Approximate values from a learned model for materials that may not exist (not simulated directly)

[ML-r2SCAN+rVV10] Ba3LaIn2O6F3 in C2/c, no. 15: estimated derivative of the smallest direct gap with respect to ln V = -5.49 eV
[ML-r2SCAN+rVV10] SrLaAgTeS2 in Cmcm, no. 63: estimated derivative of the smallest direct gap with respect to ln V = -1.45 eV